Output of a DFT surrogate for known or invented materials (not simulated directly).

[ML-r²SCAN] FeIr (P63/mmc): plasma frequency = 3.8 eV